Machine-learned estimates follow: all values approximate what the named method would give, and none is a calculation or measurement. Some random noise has been added.

If ML-predicted HSE06 is used for a vacancy decorated with one Ga and three Te on adjacent substitutional sites in diamond cubic Si (Fd-3m), the resulting total binding energy (neutral cluster relative to all its separate neutral parts, positive if bound) is 9.8 eV.
Note on the Al-Co pair (Al<sub>i</sub>–Co<sub>Si</sub>) in zincblende SiGe (F-43m, cubic, ordered alloy): E<sub>bind</sub> (neutral defects, positive = bound) with ML-predicted HSE06 is about 2.6 eV.
The ML-predicted HSE06 prediction for the pair binding energy for neutral pair from neutral constituents (energy cost of separating the pair) of a nearest-neighbor O_Ge–B_i pair in zinc-blende Si0.5Ge0.5 (F-43m, ordered alloy) is 3.7 eV.
If ML-predicted HSE06 is used for the complex formed when an interstitial Na atom joins a vacancy whose nearest neighbours include three Al in diamond-cubic germanium (Fd-3m, No. 227), the resulting attachment energy (one extra neutral interstitial joining a neutral cluster, positive if bound) is 1.0 eV.
In ML-predicted HSE06, the cluster binding energy (isolated neutral vacancy and dopants minus the neutral cluster) associated with a vacant site bordered by one Te and one Mg in substitutional positions in Si is 5.07 eV.
ML-predicted HSE06 pairing energy (energy released on pairing) for neutral pair from neutral constituents for the (O_i + Zn_Si) complex in elemental silicon: 0.9 eV.
Result for a single Fe interstitial attached to the vacancy-centred Mg3V cluster in diamond cubic Si (Fd-3m), ML-predicted HSE06 level, interstitial binding energy (relative to the existing neutral cluster and a distant neutral interstitial, positive if bound): 2.94 eV.
When an interstitial B atom paired with a substitutional vanadium impurity in diamond cubic Si (Fd3̄m, no. 227) is treated with ML-predicted HSE06, the binding energy of the complex for neutral pair from neutral constituents (energy released on pairing) is 2.40 eV.
